We used a machine-learned model to estimate what the named method would give for every value below; these are not calculations or measurements. Some random noise has been added.

The pair binding energy for the Sc-on-In substitution immediately neighbouring substitutional Se on the P site in InP (remark: all defects neutral), according to ML-HSE06, is about 0.20 eV.
Evaluating the interfacial work of separation for the Os(0001)-on-caesium chloride-type RuSi(110) interface carrying 10.7 atoms of N per square nanometre (remark: this method has passed no lab check, and failed one on pairs that react) with ML-r2SCAN+rVV10 gives 2.4 J/m2.
Here the relaxed work of separation (impurity left on the energetically preferred surface) for Rh(001) on zircon-type ZrSiO4(101) with 4.2 atoms/nm² of S trapped beneath the film (remark: not checked against measurements) is given by ML-r2SCAN as 0.3 J/m2.
The interfacial work of separation obtained with ML-r2SCAN for the interface between Sr(111) and C-ended tungsten carbide-type WC(0001) containing B impurities at 9.4e14 cm⁻² (remark: not checked against measurements) is 2.07 J/m2.
If ML-r2SCAN is used for one B atom in an interstitial position at the interface of Si(110) with an overlayer of Nb3Pt (remark: an idealized interface), the resulting interface segregation energy is -4.39 eV.
For a single Al3CV defect in Ge, we find the ML-HSE06 total binding energy (neutral cluster relative to all its separate neutral parts, positive if bound) to be 1.5 eV.
For substitutional Ga on the Ge site in the interfacial region of Nb3Ge/Ge(110) (remark: an idealized interface), the segregation energy (final minus initial energy as the dopant leaves the semiconductor interior for the best interface site) at the ML-r2SCAN level of theory is -1.0 eV.
Based on ML-r2SCAN, the interface segregation energy (referenced to the dopant inside the semiconductor, negative if the best interface site attracts it) for Bi occupying one Si site in the interfacial region of Pt3Si (cementite type)/SiGe(001) (remark: an idealized interface) is estimated at about -1.21 eV.
The neutral complex binding energy obtained with ML-HSE06 for Sb on the Ge sublattice and the Mg_Si substitutional defect in adjacent positions in the SiGe, ordered as zinc blende (the real alloy is random) lattice is 1.4 eV.
